amorphous SiO₂–Al₂O₃–GeO₂ (69.6 mol% SiO₂, 10.5 mol% Al₂O₃, 19.9 mol% GeO₂) was studied in ML-r2SCAN with HSE06's shift (remark: a learned potential made the glass; this method failed a lab check), where its predicted optical band gap (Tauc) equals 5.7 eV.
the disodium ditungstate (101) surface in Pnma, orthorhombic was studied in ML-RPBE, where its energy of hydrogen adsorption with the revised Perdew–Burke–Ernzerhof (RPBE) functional equals 0.2 eV.
Within ML-DFT-r2SCAN, Ir2Sn9Co2Mg3C in P6/mmm, hexagonal is found to have a bulk modulus B of 96 GPa.
Ir3Mn4Lu3Ca2O18 in Pnma, orthorhombic was studied in ML-DFT-PBEsol, where its intrinsic resistivity at 300 K equals 133 μΩ·cm.